ML-r²SCAN+rVV10 with HSE06 band edges predicts that a film of MnAs(10-10) (P6_3/mmc) on BaMg2As2(0001) (P-3m1) (remark: this method failed a lab check) has an electron barrier of 0.87 eV.
ML-r²SCAN+rVV10 with HSE06 band edges predicts that a film of Ag(110) (Fm-3m) on P2O5(100) (Pnma) (remark: this method failed a lab check) has an electron barrier of 0.64 eV.